tetragonal BaTiO₃(110) with a monoclinic SrBi₂O₄(100) overlayer was studied in ML-r2SCAN+rVV10 (remark: this method failed a lab check), where its work of separation equals 0.5 J m-2.
a-Si–B–Na–O (24.1 at.% Si, 7.5 at.% B, 6 at.% Na and 62.4 at.% O) was studied in ML-r2SCAN with HSE06's shift (remark: a learned potential made the glass; this method failed a lab check), where its predicted Tauc optical gap equals 7.1 eV.
InAs0.25P0.75/In0.375Al0.5Ga0.125As on InP(001) was studied in ML-HSE06 + spin-orbit coupling (remark: this method failed a lab check), where its valence band step from In₀.₃₇₅Al₀.₅Ga₀.₁₂₅As to InAs₀.₂₅P₀.₇₅ equals -0.1 eV.
Within ML-r²SCAN, a-Si–Al–Ta–O (22.1 at.% Si, 9.7 at.% Al, 2.8 at.% Ta and 65.5 at.% O) (remark: a learned potential made the glass) is found to have a formation energy E_f of -3.0 eV/atom.